## FePt7Si4 (C2/m)
ML-r²SCAN results
plasma frequency: 3.34 eV